Q: What does ML-r2SCAN with HSE06 band edges give for a PtSn/CdZnTe2 (110) stack (remark: this method failed a lab check)?
A: The electron barrier is 0.69 eV.

Task: estimate the ML-r2SCAN with HSE06 band edges result for a Hf5Ge3/InAs (001) stack (remark: this method failed a lab check).
Answer: electron barrier -0.36 eV

Q: What does ML-r2SCAN with HSE06 band edges give for HfGa2 on CdTe(110) (remark: this method failed a lab check)?
A: The electron barrier is 0.10 eV.

Q: What does ML-r2SCAN with HSE06 band edges give for a WB/4H-SiC (0001) stack (remark: this method failed a lab check)?
A: The electron barrier is 1.40 eV.

Q: What does ML-r2SCAN with HSE06 band edges give for Mg3La on CdTe(110) (remark: this method failed a lab check)?
A: The electron barrier is -0.13 eV.

Task: estimate the ML-r2SCAN with HSE06 band edges result for a Sc3In/AlGaSb2 (001) stack (remark: this method failed a lab check).
Answer: electron barrier 0.24 eV

Task: estimate the ML-r2SCAN with HSE06 band edges result for SnP3 on 4H-SiC(000-1) (remark: this method failed a lab check).
Answer: electron barrier 0.85 eV

Q: What does ML-r2SCAN with HSE06 band edges give for a W2B/O-terminated diamond (111) stack (remark: this method failed a lab check)?
A: The electron barrier is 3.01 eV.

Q: What does ML-r2SCAN with HSE06 band edges give for a LaPt2/O-terminated diamond (110) stack (remark: this method failed a lab check)?
A: The electron barrier is 3.67 eV.

Q: What does ML-r2SCAN with HSE06 band edges give for a Hf2Pd/ZnO (0001) stack (remark: this method failed a lab check)?
A: The electron barrier is -0.34 eV.

Task: estimate the ML-r2SCAN with HSE06 band edges result for a CoSn2/diamond (001) stack (remark: this method failed a lab check).
Answer: electron barrier 4.47 eV

Task: estimate the ML-r2SCAN with HSE06 band edges result for a Ti2AlN/ZnO (10-10) stack (remark: this method failed a lab check).
Answer: electron barrier -0.28 eV

Q: What does ML-r2SCAN with HSE06 band edges give for Nb4N5 on GaN(0001) (remark: this method failed a lab check)?
A: The electron barrier is 0.86 eV.

Task: estimate the ML-r2SCAN with HSE06 band edges result for a LaGa2/InAlAs2 (110) stack (remark: this method failed a lab check).
Answer: electron barrier 0.37 eV

Q: What does ML-r2SCAN with HSE06 band edges give for Co2Si on Si(001), with segregated Al (remark: this method failed a lab check)?
A: The electron barrier is 0.58 eV.

Task: estimate the ML-r2SCAN with HSE06 band edges result for a Pd5In3/ZnO (0001) stack (remark: this method failed a lab check).
Answer: electron barrier 0.07 eV

Task: estimate the ML-r2SCAN with HSE06 band edges result for a TaRh3/AlGaAs2 (110) stack (remark: this method failed a lab check).
Answer: electron barrier 0.85 eV

Q: What does ML-r2SCAN with HSE06 band edges give for Ti3AlC2 on CdTe(110) (remark: this method failed a lab check)?
A: The electron barrier is 0.01 eV.

Q: What does ML-r2SCAN with HSE06 band edges give for a TiOs/Ge (001) stack (remark: this method failed a lab check)?
A: The electron barrier is 0.45 eV.

Q: What does ML-r2SCAN with HSE06 band edges give for a Pd3Sn/GaAs (001) stack (remark: this method failed a lab check)?
A: The electron barrier is 0.70 eV.

Q: What does ML-r2SCAN with HSE06 band edges give for a Cr3Si/ZnO (000-1) stack (remark: this method failed a lab check)?
A: The electron barrier is -0.10 eV.

Q: What does ML-r2SCAN with HSE06 band edges give for a Hf5Ga3/c-BN (001) stack (remark: this method failed a lab check)?
A: The electron barrier is 3.01 eV.

Q: What does ML-r2SCAN with HSE06 band edges give for a Nb3Sn/InAs (001) stack (remark: this method failed a lab check)?
A: The electron barrier is -0.34 eV.

Q: What does ML-r2SCAN with HSE06 band edges give for a Mo3Si/diamond (001) stack (remark: this method failed a lab check)?
A: The electron barrier is 4.19 eV.